Estimated by a model fitted to DFT

Crystal, System, Functional, Eb (positive if bound) for neutral defects [eV]
4H-SiC, indium-fluorine pair (In(C)–Fᵢ), ML-HSE, 2.54